compound  symmetry  theory  cohesive energy [eV/atom]
Ho2MgO4  Pnma, #62  ML-r2SCAN  6.61